Surrogate-model predictions for real and hypothetical materials.

We ran ML-DFT-r2SCAN on ScAl3 on F-terminated diamond(111) and found that its specific interfacial energy is -4.6 J m-2.
We ran ML-r2SCAN+rVV10 and HSE06 on copper(II) iodide (CuI<sub>2</sub>) (space group C2/m, No. 12) and found that its total (electronic + ionic) dielectric constant is 10.